| crystal | symmetry | system | method | result |
|---|---|---|---|---|
| Sr$_5$Lu$_7$AgS$_{16}$ | P2$_1$/c | at 300 K | ML-r²SCAN+rVV10 | lattice thermal conductivity κ$_l$ in the c direction 1.23 W/mK |
| BaPdAs$_2$ | R3m | - | ML-r2SCAN | wavelength of the reflectance dip 469 nm |
| Ba$_2$LaPa$_2$Fe$_2$N$_7$ | P2/m | - | ML-r²SCAN shifted to the HSE06 gap | long-wavelength refractive index 3.00 |
| SrAgIn | Pnma | - | ML-r2SCAN | elastic modulus c$_{12}$ 27 GPa |